{"formula": "AgAl(SeO4)2", "sg": "P-3, #147", "case": "silver vacancy, defect formation energy minimized over growth conditions", "xc": "ML-r²SCAN with HSE06 band edges", "remark": "further charges may be stable", "formation energy with Fermi level in mid gap [eV]": 0.31}
{"formula": "amorphous Si0.86Y0.05Ta0.05B0.04O1.39N0.39", "xc": "ML-r2SCAN meta-GGA", "remark": "a learned potential made the glass", "static dielectric constant": 5.68}
{"formula": "Y3Cu2Zn4", "sg": "C2/m, #12", "xc": "ML-r2SCAN meta-GGA", "shear modulus [GPa]": 30.1}
{"formula": "SrCaNi2Ag", "sg": "Immm, #71", "xc": "ML-r2SCAN meta-GGA", "formation energy [eV/atom]": -0.04}
{"formula": "amorphous Si0.62Al0.31Y0.07O1.48N0.22", "xc": "ML-r2SCAN meta-GGA", "remark": "a learned potential made the glass", "static dielectric constant": 6.51}
{"formula": "RbK3(NO3)4", "sg": "R32, #155", "case": "rubidium diffusion via vacancies, ion charge: 2, path: the easiest", "xc": "ML-HSE06 on a learned potential's paths", "migration barrier [eV]": 0.70}
{"formula": "diphosphorus pentasulfide (P2S5)", "sg": "C2, #5", "xc": "ML-r²SCAN+rVV10", "remark": "without LO-TO splitting", "highest zone-center phonon frequency [cm-1]": 655}
{"formula": "palladium diselenide (001)/diplatinum silicide (100) stack", "xc": "ML-r²SCAN+rVV10", "remark": "this method failed a lab check", "work of separation [J/m²]": 1.08}
{"formula": "CaZr0.5Hf0.5O3/PbZrO3 on Ba0.5Pb0.5Zr0.5Sn0.5O3(001)", "xc": "an ML model of a dielectric-dependent hybrid with spin–orbit coupling", "remark": "this method failed a lab check", "electron barrier from the first layer into the second [eV]": -1.54}
{"formula": "amorphous HfO2-SiO2-TiO2 (36 mol% SiO2 and 25 mol% TiO2, balance HfO2)", "xc": "ML-r²SCAN+rVV10", "remark": "a learned potential made the glass", "formation energy [eV/atom]": -3.33}
{"formula": "vanadium monoboride (111) (CrB type)/lead(111) interface", "xc": "ML-r²SCAN+rVV10", "remark": "this method failed a lab check", "work of separation [J/m²]": 1.79}
{"formula": "InP/AlAs0.5625Sb0.4375 on InP(001)", "xc": "ML-HSE06 with spin–orbit coupling", "remark": "this method failed a lab check", "hole barrier from the first layer into the second [eV]": -0.40}
{"formula": "amorphous Si50As27Te23", "xc": "ML-r²SCAN+rVV10", "remark": "a learned potential made the glass", "Young's modulus [GPa]": 41.3}
{"formula": "RhGa", "sg": "P4/mmm, #123", "case": "(101) face", "xc": "ML-r2SCAN meta-GGA", "work function [eV]": 4.87}
{"formula": "amorphous Ba53Hf25Ta22 oxide", "xc": "ML-r²SCAN with HSE06's shift", "remark": "a learned potential made the glass; this method failed a lab check", "estimated Tauc gap [eV]": 5.20}
{"formula": "tantalum(110)/1L MoSi2N4 junction", "xc": "ML-r²SCAN+rVV10", "unrelaxed work of separation [J/m²]": 0.35}
{"formula": "Rb4MgI6", "sg": "R-3c, #167", "case": "(10-17) face", "xc": "ML-r²SCAN+rVV10", "ionization energy [eV]": 5.45}
{"formula": "LaPd2P2", "sg": "P4/nmm, #129", "xc": "ML-r²SCAN, quasi-harmonic to first order", "mean linear thermal expansion at 300 K by r2SCAN [10⁻⁶/K]": 14.1}
{"formula": "Tb3Fe5HgAu2O16", "sg": "I4_1/a, #88", "xc": "ML-r2SCAN meta-GGA", "electronic permittivity": 6.53}
{"formula": "MgSc2S3", "sg": "P-3m1, #164", "case": "paired Mg-on-S and S-on-Mg antisites, charge: 0", "xc": "ML-r2SCAN meta-GGA", "energy to exchange two nearby atoms [eV]": 5.98}
{"formula": "La4Fe3Si8", "sg": "Pmm2", "xc": "ML-r2SCAN meta-GGA", "plasma frequency [eV]": 1.81}
{"formula": "2L-YCuAs2Se6", "xc": "ML-r²SCAN+rVV10", "remark": "this method failed a lab check", "work of separation [J/m²]": 0.284}
{"formula": "Ba2Ag4ZnGa3", "sg": "Pm-3n, #223", "xc": "ML-r2SCAN meta-GGA", "remark": "without LO-TO splitting", "highest zone-center phonon frequency [cm-1]": 176}
{"formula": "Sr2Ag6ZnGa", "sg": "C2/m, #12", "case": "(001) face", "xc": "ML-r2SCAN meta-GGA", "surface energy [J/m2]": 0.74}